Compound & Space group & Case & Functional & Remark & Result \\
\hline
TlMgBr$_3$ & Cm, #8 & 300 K & ML-r²SCAN+U+rVV10 & - & lattice contribution to thermal conductivity in the isotopically pure limit 0.52 W/m·K \\
film of TaN(10$\bar{1}$0) (P$\bar{6}$2m) on PbS(100) & - & - & ML-r²SCAN+rVV10 with HSE06 band edges & this method failed a lab check & n-type Schottky barrier -0.21 eV \\
Mn3Cu9PdAu6 & P3m1 & - & ML-r2SCAN meta-GGA & - & shear modulus of elasticity 38.1 GPa \\
amorphous boron aluminum silicon lanthanum oxide (Al/(B+Al+Si+La) = 0.18, Si/(B+Al+Si+La) = 0.17, La/(B+Al+Si+La) = 0.06) & - & - & ML-r²SCAN with HSE06's shift & a learned potential made the glass; this method failed a lab check & estimated optical band gap (Tauc) 6.96 eV \\
film of Rh(111) on CaGa$_4$O$_7$(100) & - & - & ML-r²SCAN+rVV10 with HSE06 band edges & this method failed a lab check & n-type Schottky barrier 1.76 eV \\
Sn$_3$GeBi$_4$F$_{28}$ & P2$_1$/c, #14 & - & ML-r2SCAN meta-GGA & - & electron effective mass 1.41 m0 \\
R-3m Sr3V2O8(01-12) on Imma NiFe2O4(010) [spinel (110)], fit 2 & - & - & ML-r²SCAN+rVV10 & this method failed a lab check & work of separation 1.68 J m-2 \\
film of PtSe$_2$(0001) on Be$_2$C(111) & - & - & ML-r²SCAN+rVV10 with HSE06 band edges & this method failed a lab check & n-type Schottky barrier 1.69 eV \\
MnSb$_2$Se$_4$ & C2/m, #12 & 300 K & ML-r2SCAN meta-GGA & - & lattice contribution to thermal conductivity in the isotopically pure limit 1.22 W/m·K \\
CrN$_2$ & P4$_2$/mnm, #136 & - & ML-DFT (PBEsol) & - & intrinsic resistivity at 300 K 28.4 uOhm cm \\
Sr$_7$Ca$_2$Al$_2$O$_{20}$ & Cm, #8 & - & ML-r²SCANh & - & static ε$_r$ 12.5 \\
amorphous As18S82 & - & - & an ML model of a learned potential & - & density ρ 2.40 g/cm^3 \\
ScTa$_9$Ti$_{12}$Ru$_3$ & Pm$\bar{3}$m, #221 & - & ML-r²SCAN, from the Fermi surface & - & ⟨ω$_p$⟩ 4.01 eV \\
TcZnSn4 & I4/mcm & (100) surface & ML-r2SCAN meta-GGA & - & specific surface energy 0.83 J m-2 \\
HfRu/AlGaN$_2$(10$\bar{1}$0) interface & - & - & ML-r²SCAN with HSE06 band edges & this method failed a lab check & n-type Schottky barrier 1.44 eV \\
YCrGa2Pt4 & R-3m & - & ML-r2SCAN meta-GGA & - & intrinsic resistivity at 300 K 44.4 uOhm cm \\
monolayer BiOCl/TiN(100) & - & - & ML-r²SCAN+rVV10 with HSE06 band edges & this method failed a lab check & n-type Schottky barrier -0.63 eV \\
TiTaRh$_6$ & P4/mmm, #123 & - & ML-r2SCAN meta-GGA & - & intraband plasma frequency 5.62 eV \\
ScBO$_3$ & P6$_3$/mmc, #194 & substitutional P impurity at the O site & ML-r²SCAN with HSE06 band edges & further charges may be stable & (0/−) charge transition level above the VBM 3.30 eV \\
Ba2RhN & P4/mmm & - & ML-DFT (PBEsol) & - & bulk modulus 48.7 GPa \\
Sc6PS5 & C2/m & (10-1) surface & ML-r2SCAN meta-GGA & - & work function φ 2.77 eV \\
Cu$_3$Pt$_3$Ni$_2$ & C2/m, #12 & - & ML-r2SCAN meta-GGA & - & intraband plasma frequency 4.64 eV \\
ZrO$_2$ with a crystalline Nb$_3$Pt metal gate & - & - & ML-r2SCAN meta-GGA & a learned potential made the glass & unrelaxed interfacial separation energy per unit area 3.56 J m-2 \\
Ba2(PO4)Br & Pbcm & at 300 K & ML-r2SCAN meta-GGA & - & lattice contribution to thermal conductivity in the isotopically pure limit 1.27 W/m·K \\